Formula & Space group & System & Functional & Remark & Result \\
\hline
orthorhombic AlIn₂H₉ & Pnnm & - & ML-r²SCAN & without LO-TO splitting & highest Γ-point phonon frequency 2161 cm⁻¹ \\
tetragonal Nd₂WO₆ & I4₁/acd & - & ML-r²SCAN & - & modulus of elasticity in shear 55 GPa \\
amorphous SiO2/HfO2 with an oxide layer of 75% C and 25% Al & - & - & ML-r²SCAN & a learned potential made the glass; this method failed a lab check; the HfO2 is largely crystalline & change in threshold voltage -0.36 V \\
Hf5Ge6 & Cmmm & - & ML-r²SCAN & - & resistivity ρ at 300 K 42 uOhm cm \\
Au₅Sn/InAlAs₂(001) Schottky contact & - & - & ML-r²SCAN & - & interface energy E_int 0.3 J m-2 \\
germanium/GaAs₁₋ₓSbₓ (x = 0.6875) heterostructure, strained to Si₀.₇₅Ge₀.₂₅ (001) & - & - & ML-HSE06 + SOC & this method failed a lab check & valence band offset of the first layer with respect to the second layer -0.2 eV \\
orthorhombic Na₂AgVSe₄ & Pmn2₁ & (110) slab & ML-r²SCAN & - & surface energy γ 0.2 J m-2 \\
RbCoP2O7 & Cc & - & ML-r2SCAN+U & without LO-TO splitting & highest Γ-point phonon frequency 1201 cm⁻¹ \\
AuGeTe & P-3m1 & - & ML-r²SCAN & - & bulk modulus B_0 36 GPa \\
monolayer h-BN/zirconium silicon selenide interface & - & - & ML-r2SCAN+rVV10 & - & W_ad (unrelaxed) 0.3 J m-2 \\
amorphous Si64Co36 oxide & - & - & ML-r2SCAN with HSE06's shift & a learned potential made the glass; this method failed a lab check & estimated optical gap E_opt from Tauc extrapolation 4.5 eV \\
triclinic Sr₂AlIrO₆ & P1̄ & (010) slab & ML-r²SCAN & - & electron work function 4.5 eV \\
Bi3InMo2O12 & C2/c & - & ML-HSE & - & electronic part of the relative permittivity (ε_el) 4.8 \\
Sc4GeSiN & Cmcm & - & ML-r²SCAN & - & resistivity ρ at 300 K 86 uOhm cm \\
hexagonal Ca₅Pt₃O₁₂ & P6̄2m & (101̄0) slab & ML-r²SCAN & - & electron work function 5.3 eV \\
tetragonal PtCu₃Ga₄ & P4/mmm & (113) slab & ML-RPBE & - & CO adsorption energy (RPBE) -0.5 eV \\